ML estimates for known or invented materials:

When Ba2Ca2Sb2Se (I4/mmm, tetragonal) is calculated with ML-r2SCAN+rVV10, the longitudinal wave velocity is 3.93 km s⁻¹. We ran ML-DFT (r2SCAN) on AgS7In2Sn2 (I4/mmm) and found that its reflectance at 650 nm is 23.0 %. We ran ML-r2SCAN+SOC on KS3SrTl (P21/m, monoclinic) and found that its linear-in-k valence-band spin-splitting parameter is 0.0000 eV Å. When manganese monogermanide (Pnma, orthorhombic) is calculated with ML-DFT (r2SCAN), the energy of the lowest non-ferromagnetic order relative to the ferromagnetic state is 18 meV per magnetic atom. When BO6Tm3 (Cmc21, orthorhombic) is calculated with ML-hybrid DFT (HSE06), the birefringence magnitude is 0.032. We ran ML-DFT (r2SCAN) on Ag2AuPdSr (Imm2, orthorhombic) and found that its ΘD is 177 K. When CaCu6Zr (P4/mmm, tetragonal) is calculated with ML-DFT (r2SCAN), the longitudinal wave velocity is 4.45 km s⁻¹. We ran ML-DFT (r2SCAN) on GaNiRhTa (F-43m, cubic) and found that its cohesive energy Ec including the spin-orbit interaction is 5.50 eV atom⁻¹. When an Er3Si5/c-BN(001) Schottky junction is calculated with ML-r2SCAN with HSE06 band edges (remark: this method failed a lab check; 4f levels left out), the Schottky barrier Φp is 2.64 eV. When BiGdO3 (R3c, rhombohedral) is calculated with ML-DFT (r2SCAN), the F_vib(100 K) is 44.5 meV/atom. We ran ML-hybrid DFT (HSE06) on B12Co2Na2O21 (C2/c, monoclinic) and found that its electronic polarizability αe is 30.1 Å³ per formula unit. We ran ML-r2SCAN+rVV10 on Si2Te (P-3m1, trigonal) and found that its bulk modulus of elasticity is 28 GPa. When AgCa6Cd (P-31c, trigonal) is calculated with ML-DFT (r2SCAN), the mean atomic volume is 36.5 Å3/atom. We ran ML-DFT (r2SCAN) on Cs8GeO11Rh2 (P21/m, monoclinic) (absolute temperature 300 K) and found that its ω at 90% κph accumulation is 147 cm⁻¹. When a neutral vacancy on the Sc sublattice in Be2CuSc (Cmcm, orthorhombic) (Sc-rich limit) is calculated with ML-DFT (r2SCAN), the ΔM_tot is 0.00 μ_B. We ran ML-DFT (r2SCAN) on YNiB4 (I4/mmm) and found that its ⟨ε2^inter⟩ (800–2500 nm) is 28.4.